Surrogate-model predictions

R-3m NaYS2(0001) on Fm-3m K2PtCl6(110); ML-estimated r²SCAN+rVV10; work of separation: 0.39 J/m²
Na (110) grown on V₃Sn (111); ML-estimated r²SCAN+rVV10; work of separation: 1.2 J/m²
Pt₃Te₄ (0001) grown on TaN (10-11) (P-6m2); ML-estimated r²SCAN+rVV10; work of separation: 2.27 J/m²
V₅Si₃ (100) grown on SiO₂ (001) (I-42d); ML-estimated r²SCAN+rVV10 (remark: this method failed a lab check: work of separation); work of separation: 3.16 J/m²
Pm-3m TmIn3(110) on Pm-3m Sc3InN(110); ML-estimated r²SCAN+rVV10; work of separation: 2.5 J/m²
cubic TaN (100) grown on YB₄ (001); ML-estimated r²SCAN+rVV10; work of separation: 2.98 J/m²
ZnSe (110) grown on BAs (110); ML-estimated r²SCAN+rVV10; work of separation: 0.56 J/m²
Ag₂SO₄ (011) grown on BAs (110); ML-estimated r²SCAN+rVV10; work of separation: 1.11 J/m²
Fm-3m MgO(100) on I4/mcm SrS2(112); ML-estimated r²SCAN+rVV10; work of separation: 0.62 J/m²
Pnma CsPbBr3(010) on I4/mmm Bi2O2Se(103); ML-estimated r²SCAN+rVV10; work of separation: 0.52 J/m²
CoSi₂ (110) grown on MgO₂H₂ (0001); ML-estimated r²SCAN+rVV10 (remark: this method failed a lab check: work of separation); work of separation: 0.42 J/m²
Au (111) grown on Cu₂ZnGeS₄ (103); ML-estimated r²SCAN+rVV10 (remark: this method failed a lab check: work of separation); work of separation: 0.89 J/m²
CoGa (110) grown on Ir (110); ML-estimated r²SCAN+rVV10; work of separation: 4.86 J/m²
Nb₃S₄ (10-10) grown on CuBr (110); ML-estimated r²SCAN+rVV10 (remark: this method failed a lab check: work of separation); work of separation: 0.98 J/m²
P213 CoSi(100) on Pm-3m CsAu(110); ML-estimated r²SCAN+rVV10 (remark: this method failed a lab check: work of separation); work of separation: 1.06 J/m²
K (110) on a wurtzite-structured ZnO (10−10) substrate; ML-estimated r²SCAN+rVV10 (remark: this method failed a lab check: a work of adhesion's change between two substrates); work of separation: 0.78 J/m²